Surrogate-model predictions

Task: estimate the ML-r²SCAN+rVV10 result for zircon-type hafnium silicate (101)/hexagonal InGaO$_3$(10-12).
Answer: ideal work of separation 1.5 J m-2

Q: What does ML-r²SCAN+rVV10 give for CsCl-type thorium monotelluride (111)/L12 ScRh$_3$(111)?
A: The ideal work of separation is 3.8 J m-2.

Q: What does ML-r²SCAN+rVV10 give for Ga(010) on W-ended WC(0001) (tungsten carbide structure) (remark: this method has passed no lab check, and failed one on pairs that react)?
A: The ideal work of separation is 3.6 J m-2.

Q: What does ML-r²SCAN+rVV10 give for CuZn(110) on WO3(001) (monoclinic tungsten trioxide structure) (remark: this method failed a lab check: a work of adhesion's change between two substrates)?
A: The ideal work of separation is 0.8 J m-2.

Task: estimate the ML-r²SCAN+rVV10 result for fcc cobalt(100)/rhombohedral indium fluoride (11-20) (remark: this method failed a lab check: work of separation).
Answer: ideal work of separation 1.3 J m-2

Task: estimate the ML-r²SCAN+rVV10 result for P6/mmm TiB2(10-12) on Pm-3m TmMg(100).
Answer: ideal work of separation 3.6 J m-2

Task: estimate the ML-r²SCAN+rVV10 result for P63/mcm Nb5N6(10-10) on P42/nmc HfO2(100) (remark: this method failed a lab check: work of separation).
Answer: ideal work of separation 2.4 J m-2

Task: estimate the ML-r²SCAN+rVV10 result for I4/mcm KInTe2(211) on Fm-3m KCl(100).
Answer: ideal work of separation 0.2 J m-2

Task: estimate the ML-r²SCAN+rVV10 result for D022 NbGa$_3$(101)/hexagonal boron nitride (0001) (remark: this method failed a lab check: work of separation).
Answer: ideal work of separation 0.3 J m-2

Q: What does ML-r²SCAN+rVV10 give for the iron(110)/titanium monosilicide (210) interface (remark: this method has passed no lab check, and failed one on pairs that react)?
A: The ideal work of separation is 4.1 J m-2.

Task: estimate the ML-r²SCAN+rVV10 result for monoclinic tantalum diarsenide (20-1)/orthorhombic Zr$_2$Se(100).
Answer: ideal work of separation 1.6 J m-2

Task: estimate the ML-r²SCAN+rVV10 result for Fm-3m CaS(100) on P-3m1 MgBe2N2(10-11).
Answer: ideal work of separation 0.5 J m-2

Q: What does ML-r²SCAN+rVV10 give for pyrochlore bismuth ruthenate (111)/rhombohedral barium hexafluoronickelate(IV) (11-20) (remark: this method failed a lab check: work of separation)?
A: The ideal work of separation is 1.6 J m-2.

Q: What does ML-r²SCAN+rVV10 give for cubic BaNbO$_3$(100)/tetragonal niobium phosphide (101)?
A: The ideal work of separation is 2.1 J m-2.

Task: estimate the ML-r²SCAN+rVV10 result for CoAl(110) on ZrO2(210) (polar orthorhombic hafnia structure) (remark: this method failed a lab check: a work of adhesion's change between two substrates).
Answer: ideal work of separation 1.3 J m-2

Q: What does ML-r²SCAN+rVV10 give for antifluorite sodium oxide (111)/trigonal erbium oxyselenide (0001)?
A: The ideal work of separation is 0.9 J m-2.

Q: What does ML-r²SCAN+rVV10 give for cubic titanium nitride (100)/cubic Pd$_{13}$Te$_3$(100)?
A: The ideal work of separation is 2.1 J m-2.

Task: estimate the ML-r²SCAN+rVV10 result for P63/mmc InSe(0001) on P-3m1 Ba3MgNb2O9(11-20).
Answer: ideal work of separation 0.4 J m-2

Q: What does ML-r²SCAN+rVV10 give for D022 NbGa$_3$(001)/cubic lead selenide (100) (remark: this method failed a lab check: work of separation)?
A: The ideal work of separation is 1.3 J m-2.

Q: What does ML-r²SCAN+rVV10 give for hexagonal tantalum diboride (0001)/rhombohedral scandium chloride (0001) (remark: this method failed a lab check: work of separation)?
A: The ideal work of separation is 0.4 J m-2.

Q: What does ML-r²SCAN+rVV10 give for Fm-3m Au(111) on P63/mmc Cr2AlC(0001)?
A: The ideal work of separation is 3.8 J m-2.

Q: What does ML-r²SCAN+rVV10 give for emplectite BiCuS$_2$(001)/orthorhombic potassium aurate (010)?
A: The ideal work of separation is 0.3 J m-2.

Task: estimate the ML-r²SCAN+rVV10 result for I4/mmm SrGa4(112) on R-3m AgScO2(01-12) (remark: this method failed a lab check: work of separation).
Answer: ideal work of separation 1.1 J m-2

Task: estimate the ML-r²SCAN+rVV10 result for fcc cobalt(100)/orthorhombic La$_3$TaO$_7$(001) (remark: this method failed a lab check: work of separation).
Answer: ideal work of separation 1.3 J m-2

Q: What does ML-r²SCAN+rVV10 give for hexagonal titanium(0001)/tetragonal diiron boride (001)?
A: The ideal work of separation is 5.5 J m-2.

Q: What does ML-r²SCAN+rVV10 give for monoclinic lanthanum niobate (110)/wurtz-stannite Cu$_2$CdSiS$_4$(010)?
A: The ideal work of separation is 0.6 J m-2.

Task: estimate the ML-r²SCAN+rVV10 result for cubic ruthenium aluminide (110)/cubic lanthanum oxide (110) (remark: this method failed a lab check: work of separation).
Answer: ideal work of separation 1.3 J m-2

Q: What does ML-r²SCAN+rVV10 give for cubic lanthanum monotelluride (100)/hexagonal beryllium oxide (11-20) (remark: this method failed a lab check: work of separation)?
A: The ideal work of separation is 0.5 J m-2.

Q: What does ML-r²SCAN+rVV10 give for cubic lanthanum hexaboride (111)/paraelectric barium aluminate (0001) (remark: this method failed a lab check: work of separation)?
A: The ideal work of separation is 1.2 J m-2.

Q: What does ML-r²SCAN+rVV10 give for cubic LaPd$_3$(110)/cubic barium fluoride (110) (remark: this method failed a lab check: work of separation)?
A: The ideal work of separation is 1.3 J m-2.

Task: estimate the ML-r²SCAN+rVV10 result for antifluorite magnesium silicide (110)/monoclinic hafnium trisulfide (001).
Answer: ideal work of separation 0.8 J m-2

Q: What does ML-r²SCAN+rVV10 give for cubic TiW(111) [bcc (111)]/orthorhombic AuSn$_4$(001)?
A: The ideal work of separation is 3.2 J m-2.